Estimates, from a fitted model

# ML-estimated thermal conductivity [W m⁻¹ K⁻¹]; ML-estimated enthalpy of formation [eV per atom]; ML-estimated bulk modulus [GPa]
Ho3VO7 1.4 -3.52 143
AgSbP2 2.0 -0.01 57
KBiTeO 0.9 -1.03 32.0
K2VTe4 0.76 -0.68 13.8
Nb2PdS6 13 -0.90 51
CoGe5Br3 (P63/mcm) 1.3 -0.38 28.2
Cr0.0064Fe0.0576Si0.948H0.018O2 5.8 -3.02 65
ZnO0.95S0.05 17 -1.79 136